Within ML-r2SCAN+rVV10, a V5Si3(101)/Cu3Ga(100) (Pmmn) stack is found to have a shortest distance across of 2.32 Å.

a LuMg(100)/Sc4C3(100) stack, coincidence cell 2 was studied in ML-r2SCAN+rVV10, where its shortest distance across equals 2.27 Å.

Within ML-r2SCAN+rVV10, a Nb3B4(001)/TiAlN2(001) [rock salt (100)] stack is found to have a shortest distance across of 2.27 Å.

Within ML-r2SCAN+rVV10, a HoRh(111)/Na2S(110) stack is found to have a shortest distance across of 2.47 Å.

Within ML-r2SCAN+rVV10, a Ca2SnO4(010)/Cu6Sn5(001) stack is found to have a shortest distance across of 1.96 Å.

Within ML-r2SCAN+rVV10, a LaGa2(10-12)/TiAlN2(001) [rock salt (100)] stack is found to have a shortest distance across of 2.48 Å.

a CuScS2(11-20)/TiN(100) stack was studied in ML-r2SCAN+rVV10, where its shortest distance across equals 2.07 Å.

Within ML-r2SCAN+rVV10, F-43m TiNiSn(110) on P4/nmm WO3(001) is found to have a shortest distance across of 1.87 Å.

Within ML-r2SCAN+rVV10, a CaMg2N2(0001)/CdTe(100) stack is found to have a shortest distance across of 2.22 Å.

Within ML-r2SCAN+rVV10, Fm-3m Al(110) on P-3m1 MgBr2(0001) is found to have a shortest distance across of 3.63 Å.

a Mo2GaC(0001)/γ-Ca3P2O8(0001) stack, coincidence cell 2 was studied in ML-r2SCAN+rVV10, where its shortest distance across equals 2.31 Å.

Within ML-r2SCAN+rVV10, Cmcm TiSi2(010) on P63/mmc WSe2(0001) is found to have a shortest distance across of 2.70 Å.

Within ML-r2SCAN+rVV10, R-3m Sr3P2O8(0001) on Fm-3m MgS(100) is found to have a shortest distance across of 2.12 Å.

Within ML-r2SCAN+rVV10, an YNiBi(110)/orthorhombic SrZrO3(001) stack is found to have a shortest distance across of 2.02 Å.

a ZrGe2(010)/Cu(100) stack, coincidence cell 3 was studied in ML-r2SCAN+rVV10, where its shortest distance across equals 2.42 Å.

Within ML-r2SCAN+rVV10, P63mc CdS(10-10) on I-4 Cu2ZnGeTe4(001) is found to have a shortest distance across of 2.24 Å.